Surrogate-model predictions

estimated HSE06 gives the Niᵢ-Siᵢ complex in Si-I (remark: shallow levels aren't counted) a transition level above valence band (+2/0) of 0.49 eV.
estimated HSE06 gives the Ta_Hf-Mnᵢ complex in polar orthorhombic HfO₂ (Pca2₁) (remark: shallow levels aren't counted) a transition level above valence band (+4/+3) of 2.06 eV.
surrogate HSE06 gives B on Ge's site next to N on O's site in rutile GeO2 (P42/mnm) (remark: shallow levels aren't counted) a transition level above valence band (-1/-2) of 3 eV.
estimated HSE06 predicts that the V_C-Liᵢ complex in 4H-SiC (remark: shallow levels aren't counted) has a transition level above valence band (+2/+1) of 1.06 eV.
ML-predicted HSE06 predicts that the B_Sn-Fᵢ complex in rutile SnO₂ (remark: shallow levels aren't counted) has a transition level above valence band (+1/0) of 0.46 eV.
ML-estimated HSE06 predicts that interstitial K next to interstitial Li in MgO (Fm-3m) (remark: shallow levels aren't counted) has a transition level above valence band (+2/0) of 6.42 eV.
ML-estimated HSE06 gives the Feᵢ-Kᵢ complex in low quartz (SiO₂) (remark: shallow levels aren't counted) a transition level above valence band (+3/+2) of 0.88 eV.
ML-HSE06 gives the C_O-In_Be complex in wurtzite BeO (remark: shallow levels aren't counted) a transition level above valence band (-1/-3) of 8.89 eV.
ML-estimated HSE06 predicts that the Mo_Ga-V_Ga complex in beta-Ga₂O₃ (C2/m) (remark: shallow levels aren't counted) has a transition level above valence band (-1/-2) of 2.91 eV.
surrogate HSE06 gives the Y_Ga-Zn_Ga complex in wurtzite GaN (remark: shallow levels aren't counted) a transition level above valence band (0/-1) of 0.4 eV.
ML-HSE06 gives the Cl_C-N_C complex in diamond (C) (remark: shallow levels aren't counted) a transition level above valence band (+1/0) of 3.12 eV.
ML-HSE06 predicts that the Sn_Zr-V_O complex in m-ZrO₂ (remark: shallow levels aren't counted) has a transition level above valence band (0/-2) of 4.61 eV.
ML-HSE06 gives the As_N-Nᵢ complex in wurtzite AlN (remark: shallow levels aren't counted) a transition level above valence band (+2/+1) of 1.62 eV.
ML-estimated HSE06 gives the Sn_Si-Kᵢ complex in β-Si₃N₄ (P6₃/m) (remark: shallow levels aren't counted) a transition level above valence band (+1/-1) of 3.44 eV.
ML-estimated HSE06 gives Mo on Zn's site next to a vacancy of O in wurtzite ZnO (P63mc) (remark: shallow levels aren't counted) a transition level above valence band (+2/+1) of 1.69 eV.
estimated HSE06 gives the Ag_Zr-N_O complex in HfZrO₄ (Pc) (chemically ordered alloy) (remark: shallow levels aren't counted) a transition level above valence band (-1/-2) of 2.53 eV.